tetragonal HoAgTe2 in No. 113 by ML-r2SCAN+rVV10 → energy separation ΔE to the next valence band 0.218 eV
monoclinic C10H14N2O6 in No. 5 by ML-r2SCAN+rVV10 → energy separation ΔE to the next valence band 0.176 eV
Rb2NaCaCl5 in Cmcm by ML-r2SCAN+rVV10 → energy separation ΔE to the next valence band 0.001 eV
Y7V8SbO32 in I-4 by ML-r2SCAN meta-GGA → energy separation ΔE to the next valence band 1.134 eV
trigonal FrBa2TcH6 in No. 164 by ML-r2SCAN meta-GGA → energy separation ΔE to the next valence band 0.006 eV
monoclinic La2ScFeO6 in No. 12 by ML-r2SCAN meta-GGA → energy separation ΔE to the next valence band 0.096 eV
triclinic Se6H2O2N2Cl2 in No. 2 by ML-r2SCAN+rVV10 → energy separation ΔE to the next valence band 0.152 eV
orthorhombic CsInUCl6 in No. 44 by ML-r2SCAN+rVV10 → energy separation ΔE to the next valence band 0.223 eV